Estimated by a model fitted to DFT

the Co2B(101)/Bi2MgO6(100) interface was studied in estimated r2SCAN+rVV10 (remark: this method failed a lab check: work of separation), where its work of separation equals 3.42 J m⁻².
the ZrIr3(100)/LaRu2(111) interface was studied in estimated r2SCAN+rVV10, where its work of separation equals 3.87 J m⁻².
the SnO2(100)/Ga2AsP(100) [zincblende (110)] interface was studied in estimated r2SCAN+rVV10, where its work of separation equals 1.11 J m⁻².
Within estimated r2SCAN+rVV10, the PrPt2(100)/Ta2C(01-11) interface is found to have a work of separation of 3.64 J m⁻².
Pbcn W2C(010) on P-3m1 SrZn2P2(0001) was studied in estimated r2SCAN+rVV10 (remark: this method failed a lab check: work of separation), where its work of separation equals 2.63 J m⁻².
the LaTe(100)/BPO4(100) interface was studied in estimated r2SCAN+rVV10 (remark: this method failed a lab check: work of separation), where its work of separation equals 0.63 J m⁻².
Within estimated r2SCAN+rVV10, the Ti2O3(11-20)/KCl(100) interface (remark: this method failed a lab check: work of separation) is found to have a work of separation of 0.51 J m⁻².
Within estimated r2SCAN+rVV10, the Ra(110)/LiBr(100) interface (remark: this method failed a lab check: work of separation) is found to have a work of separation of 0.34 J m⁻².
the ZnSe(110)/Pb2O3(100) interface was studied in estimated r2SCAN+rVV10, where its work of separation equals 0.81 J m⁻².
Cmcm Fe3Al2Si4(010) on Fm-3m DyH2(110) was studied in estimated r2SCAN+rVV10, where its work of separation equals 2.33 J m⁻².
the ZrPtGe(001)/Nb4O5(201) interface was studied in estimated r2SCAN+rVV10, where its work of separation equals 2.24 J m⁻².
the Ni3S2(10-11)/YSe(100) interface was studied in estimated r2SCAN+rVV10, where its work of separation equals 1.81 J m⁻².
Within estimated r2SCAN+rVV10, the AcH2(110)/HoRh(110) interface is found to have a work of separation of 1.7 J m⁻².
the Ni3Si(111)/Pb(100) interface was studied in estimated r2SCAN+rVV10, where its work of separation equals 2 J m⁻².
Within estimated r2SCAN+rVV10, the Ca3SiO(100)/NdPdBi(110) interface is found to have a work of separation of 1.39 J m⁻².
the BaPdS2(010)/BaZnO2(10-10) interface was studied in estimated r2SCAN+rVV10, where its work of separation equals 1.27 J m⁻².